Surrogate-model predictions

Compound  Space group  Theory  Elastic stiffness constant C33 [GPa]
C12H18SrN8S10  No. 5  ML-r2SCAN+rVV10  28
Ti4NbAs4  No. 87  ML-r²SCAN  237
NbNiRh2  No. 166  ML-r²SCAN  430
arsenic monofluoride  No. 62  ML-r2SCAN+rVV10  29